Estimates, from a fitted model

Columns: ML-estimated melting point [K]; ML-estimated hardness [GPa]; ML-estimated total thermal conductivity [W/(cm K)]; ML-estimated bulk modulus [GPa]; ML-estimated Young's modulus [gigapascals]
EuPb$_2$ 1200 0.93 0.119 39.7 50
AuB 1200 5.5 0.374 156 134
Cs$_{11}$La$_3$I$_2$Cl$_{18}$ 1000 0.61 0.0053 14.5 17.2
Na$_2$VAu$_3$ (P6$_3$/mmc) 1000 2.14 0.078 71 70
Ag$_{0.9}$Ge$_{0.1}$ 1000 2.29 0.63 97 73
LiCs$_2$AlF$_6$ 950 2.03 0.0121 30.5 41.4
AlV$_2$Ir$_6$Au$_2$ 1900 5.4 0.145 267 317
SrB$_2$ZrO$_6$ 1900 6.8 0.0486 105 131
AgIn$_2$AsS$_2$ 1200 2.09 0.0135 53 50
Cs3AsSe3 880 0.68 0.0052 13.3 16.9
Ni3Se 1200 2.98 0.117 143 128
Ho$_{13}$Al$_{14}$ 1500 4.25 0.068 71 99
CuI$_4$Zn 690 0.97 0.0107 17.9 24.2
LuFe$_{0.4}$Mn$_{1.6}$ (Fd$\bar{3}$m) 1400 6.6 0.0384 90 124
Fe$_2$La 1300 3.29 0.081 76 67
Lu$_4$O$_3$ 2400 9.0 0.105 132 182
CaNa$_2$ 500 0.207 0.81 10.0 8.4
LiInCl4 630 0.61 0.0127 16.0 20.5
Na$_3$LaBr$_6$ 820 0.62 0.0068 17.6 21.5
selenium(IV) fluoride (SeF$_4$) (P2$_1$2$_1$2$_1$) 250 1.14 0.0128 10.8 18.2
Nb$_{0.696}$Ta$_{0.174}$B$_2$ 3200 25.7 0.70 287 530
La$_2$O 1800 2.65 0.151 62 84
K3LaCl6 940 0.56 0.0104 17.4 20.8
KLaSiTe$_4$ 1100 1.61 0.0076 18.6 24.8
LaO$_2$ 2500 6.3 0.060 146 162
dinickel germanide (Ni$_2$Ge) 1300 3.81 0.220 178 135
SrCdScC$_2$ 1500 4.68 0.058 78 120
CsCeCdCl6 930 1.04 0.0077 18.5 23.6
Ba$_3$Nd$_2$C$_2$N$_6$ 1600 4.07 0.0210 71 71
InPb$_3$ (Pm$\bar{3}$m) 540 0.315 0.220 39.2 27.2
Dy2Sc2ZnSe7 1600 3.27 0.0118 66 79
YGe$_3$ 1200 2.77 0.198 78 110